# Predictions of a model fitted to DFT for materials that may not exist

| compound | space group | functional | spin-splitting coefficient αVB [eV Å] |
|---|---|---|---|
| In6ReO12 | R-3 | ML-r2SCAN with spin–orbit coupling | 0.0000 |